Estimated by a model fitted to DFT

{"compound": "Pb (111)/Li-ended LiAlO₂ (101) interface", "method": "surrogate r²SCAN+rVV10", "remark": "this method failed a lab check: a work of adhesion's change between two substrates", "work of separation (WoS) [J m-2]": 0.35}
{"compound": "P63/mcm Mn5Ge3(10-10) on Fm-3m Cu(100)", "method": "surrogate r²SCAN+rVV10", "work of interfacial separation [J m-2]": 2.43}
{"compound": "PbF₂ (111) on top of rhombohedral MoS₂ (0001)", "method": "surrogate r²SCAN+rVV10", "work of interfacial separation [J m-2]": 0.3}
{"compound": "Pm-3m TmTl(100) on P-421c Pd4S(110)", "method": "surrogate r²SCAN+rVV10", "work of interfacial separation [J m-2]": 4.31}